ML-GW (G0W0 from r2SCAN) gives CsLiLa2S4 (Cmcm) a predicted band gap of 3.57 eV. ML-HSE06 gives MnMgLa$_2$Sr$_2$O$_8$ (P4/mmm, no. 123) a predicted band gap of 2.05 eV. ML-HSE06 predicts that Zn$_6$Be$_6$Mg$_3$Ge$_{20}$Te$_{21}$ (P1, no. 1) has a predicted band gap of 0.94 eV. ML-HSE06 predicts that RaCsPO$_4$ (P2$_1$/m, no. 11) has a predicted band gap of 6.11 eV. ML-HSE06 with spin-orbit coupling gives LiGeB$_3$ (Pa$\bar{3}$, no. 205) a predicted band gap of 2.37 eV. ML-HSE06+D3 gives GeAs2 (Pmc21) a predicted band gap of 1.36 eV. ML-HSE06 predicts that CaAgScF6 (P21) has a predicted band gap of 5.31 eV. ML-HSE06 predicts that Nb$_2$Te$_3$SeI$_4$ (P1, no. 1) has a predicted band gap of 1.32 eV. ML-HSE06 gives Si$_4$Sr$_4$Cu$_5$Co$_3$O$_{24}$ (P1, no. 1) a predicted band gap of 1.63 eV. ML-HSE06 predicts that lithium cuprate (Cmc2$_1$, no. 36) has a predicted band gap of 3.52 eV. ML-HSE06 gives Cr$_3$In$_2$O$_8$ (Aea2, no. 41) a predicted band gap of 0.71 eV. ML-HSE06 predicts that Cs₂NaAsBr₆ (Fm3̄m) has a predicted band gap of 3.31 eV.